Values estimated by a neural network (not first-principles results)

With ML-r2SCAN+rVV10, we obtain for glassy Ga17Ge9Sb12Te62 (at.%) (remark: a learned potential made the glass) an E of 23.5 GPa.
With ML-r2SCAN+rVV10, we obtain for amorphous Sb26In8Se66 (remark: a learned potential made the glass) an E of 21.6 GPa.
With ML-r2SCAN+rVV10, we obtain for amorphous Ta57Co19Bi17Ba7 oxide (remark: a learned potential made the glass) an E of 78 GPa.
Calculations on amorphous Zn46In37Zr17 oxide with ML-r2SCAN+rVV10 (remark: a learned potential made the glass) yield an E of 105 GPa.
With ML-r2SCAN+rVV10, we obtain for glassy Ta32Zr15Si21N32 (at.%, ρ = 1.845 g/cm³) (remark: a learned potential made the glass) an E of 154 GPa.
With ML-r2SCAN, we obtain for amorphous W66Al34 (remark: a learned potential made the glass; the modulus is about 15% above a fully relaxed glass's) an E of 202 GPa.
Calculations on non-crystalline Hf43Ga39Ge18 (at.%) with ML-r2SCAN+rVV10 (remark: a learned potential made the glass) yield an E of 112 GPa.
Calculations on non-crystalline Ni42Ti34Ta24 (at.%) with ML-r2SCAN (remark: a learned potential made the glass; the modulus is about 15% above a fully relaxed glass's) yield an E of 118 GPa.
With ML-r2SCAN+rVV10, we obtain for glassy Zr30Ge46H24 (at.%, ρ = 2.081 g/cm³) (remark: a learned potential made the glass) an E of 96 GPa.
Calculations on glassy (TiO2)0.71(Ga2O3)0.187(In2O3)0.103 with ML-r2SCAN+rVV10 (remark: a learned potential made the glass) yield an E of 117 GPa.
Calculations on glassy TeO0.88N0.75 with ML-r2SCAN+rVV10 (remark: a learned potential made the glass) yield an E of 40.2 GPa.
Calculations on amorphous Zr87As13 oxide with ML-r2SCAN+rVV10 (remark: a learned potential made the glass) yield an E of 128 GPa.
Calculations on glassy (La2O3)0.44(Nb2O5)0.42(Al2O3)0.14 with ML-r2SCAN+rVV10 (remark: a learned potential made the glass) yield an E of 82 GPa.
With ML-r2SCAN+rVV10, we obtain for glassy Ge27As17Sb29Te27 (at.%) (remark: a learned potential made the glass) an E of 31.5 GPa.
Calculations on glassy B2O3–Bi2O3 (75 mol% B2O3, 25 mol% Bi2O3) with ML-r2SCAN+rVV10 (remark: a learned potential made the glass) yield an E of 44.4 GPa.
With ML-r2SCAN+rVV10, we obtain for amorphous Ta12S8Se80 (remark: a learned potential made the glass) an E of 15.9 GPa.
Calculations on glassy (Ta2O5)0.58(Al2O3)0.42 with ML-r2SCAN+rVV10 (remark: a learned potential made the glass) yield an E of 104 GPa.
With ML-r2SCAN+rVV10, we obtain for glassy (HfO2)0.543(SiO2)0.37(B2O3)0.087 (remark: a learned potential made the glass) an E of 91 GPa.
With ML-r2SCAN+rVV10, we obtain for glassy Al33La9C35N23 (at.%, ρ = 2.765 g/cm³) (remark: a learned potential made the glass) an E of 216 GPa.
With ML-r2SCAN+rVV10, we obtain for amorphous Co52Sr13H20Ni15 at 2.899 g/cm³ (remark: a learned potential made the glass) an E of 154 GPa.
Calculations on amorphous Si33Ti25Al22K20 oxide with ML-r2SCAN+rVV10 (remark: a learned potential made the glass) yield an E of 58 GPa.
Calculations on glassy Ta2O5–HfO2 (73.9 mol% Ta2O5, 26.1 mol% HfO2) with ML-r2SCAN+rVV10 (remark: a learned potential made the glass) yield an E of 98 GPa.
With ML-r2SCAN+rVV10, we obtain for amorphous Li21Se37S42 (remark: a learned potential made the glass) an E of 18.0 GPa.
With ML-r2SCAN+rVV10, we obtain for glassy (TeO2)0.425(Al2O3)0.149(HfO2)0.23(ZrO2)0.195 (remark: a learned potential made the glass) an E of 87 GPa.